Machine-learning estimates for known or invented materials (not simulated directly)

[ML-HSE06+SOC] AlAs1−xSbx (x = 0.5625)/InxGa1−xAs (x = 0.5625) heterojunction (substrate: In0.375Ga0.625Sb(001)) (remark: this method failed a lab check): conduction band offset ΔEc (positive if lower in AlAs0.4375Sb0.5625) = -1.0 eV
[ML-r²SCAN+rVV10 with HSE06 band edges] cadmium germanium diarsenide (I-42d), Si dopant on an As site (remark: further charges may be stable): transition level ε(0/-) measured from the VBM = 0.0 eV
[ML-r²SCAN+rVV10] Na2Mg12ScAlO16 (Pmmm): predicted Eg = 5.0 eV
[ML-r²SCAN+rVV10] Bi2CaO4 (Pbam), (100) surface plane: surface energy σ = 0.5 J/m²
[ML-DFT-PBEsol] Pt8Ni (I4/mmm), (104) surface plane: work function φ = 5.6 eV
[ML-DFT-r2SCAN] Sr2OI2 (Ibam): directionally averaged lattice thermal conductivity κl at room temperature for a monoisotopic composition (Peierls–Boltzmann equation, r2SCAN) = 1.0 W/(m K)
[ML-DFT-r2SCAN] Rh2Ge/β-Ga2O3(-201) contact: interface energy = 1.7 J/m²
[ML-DFT-r2SCAN] Hg2SnCu4CdS8 (P21), neutral vacancy on the Sn sublattice, in the tin-rich limit: E_form = 3.4 eV